formula, space group, case, method, remark, result
Cu₃As (copper arsenide), I4/mmm, -, "ML-r2SCAN, quasi-harmonic to first order", -, average linear CTE at 300 K (r2SCAN) 22.1 ppm/K
amorphous SiO2/HfO2 with an oxide layer of 75% Ti and 25% Po, -, -, ML-r²SCAN, a learned potential made the glass; this method failed a lab check; the HfO2 is largely crystalline, Vth shift -0.568 V
amorphous Si90B10 oxynitride with 41% N, -, -, ML-r2SCAN+rVV10, a learned potential made the glass, E 130 GPa
SrCa₂BiN₃ (strontium calcium bismuth nitride), P4mm, -, ML-r²SCAN, -, room-temperature resistivity 53 μΩ·cm
Ni₃Sn₄(201̄) contact on Zn₂PN₃(100), -, -, ML-r2SCAN+rVV10 with HSE06 band edges, this method failed a lab check, Schottky barrier height for electrons 2.20 eV
intermetallic Nb₆V₃PtIn₂ (001), P4₂/mmc, -, ML-r²SCAN, -, work function 4.07 eV
CuScS₂ (copper scandium sulfide), P3m1, P_S center, ML-r2SCAN with HSE06 band edges, further charges may be stable, ε(0/1-) − Ev 0.15 eV
Ba3(PO4)2, P21/c, -, ML-r²SCAN, -, estimated energy band gap 5.78 eV